Surrogate-model predictions for materials that may not exist (not simulated directly).

ML-r²SCAN predicts that Si3GeO (Cmcm, No. 63) has a stiffness matrix element C12 of 50 GPa.